Wherever a method is named below, the value is a machine-learned estimate of what it would give, not a calculation or measurement. Some random noise has been added.

The ML-estimated HSE06 functional places the association energy for neutral pair from neutral constituents (isolated defects minus complex) for a defect pair of the aluminum interstitial and the zirconium interstitial (Al(i)–Zr(i)) in zinc-blende Si0.5Ge0.5 (ordered mixed crystal) at 1.4 eV.
Next is the Sc-Mn pair (Sc_Si–Mn_i) in zinc-blende Si0.5Ge0.5 (F-43m, an ordered alloy), where ML-estimated HSE06 puts the complex binding energy (neutral defects, > 0 is attractive) at 1.51 eV.
ML-estimated HSE06 interstitial-to-cluster binding energy for one Cr atom in an interstitial position attached to the dopant-decorated vacancy Sb2V in diamond cubic Si (Fd-3m) (remark: all defects neutral): 2.2 eV.
Going by ML-estimated HSE06, the binding energy of the added interstitial for Ge containing one Mn atom in an interstitial position attached to a single Bi4V defect (remark: all defects neutral) should be 0.9 eV.
Checked the ML-estimated HSE06 pair binding energy for neutral defects (energy cost of separating the pair) for Bi on Si's site next to interstitial Zn in diamond cubic Si (Fd-3m) and got about 0.3 eV.
In the case of Sn on Ge's site next to interstitial W in zinc-blende SiGe (F-43m, an ordered alloy), the binding energy of the complex for neutral defects (energy cost of separating the pair) from ML-estimated HSE06 is 0.2 eV.
Question: For the Pd_i defect added to a vacant site bordered by two Ga in substitutional positions in silicon-I, what is the interstitial binding energy (relative to the existing neutral cluster and a distant neutral interstitial, positive if bound) in ML-estimated HSE06? Answer: 3.5 eV.
ML-estimated HSE06 | the Be<sub>Si</sub>–Mn<sub>i</sub> complex in diamond cubic elemental silicon | binding energy E<sub>b</sub> (neutral defects, energy cost of separating the pair) | 2.6 eV
The ML-estimated HSE06 data give the binding energy (positive if they attract) (between neutral defects) for a Se-on-Si substitution paired with the H interstitial (Se_Si–H_i) in zinc-blende SiGe (ordered alloy) as 1.47 eV.
The ML-estimated HSE06 result for the interstitial trapping energy (energy before capture minus energy after, neutral charge states throughout) of the Au interstitial bound to the vacancy-centred SV cluster in Si-I is 5.1 eV.
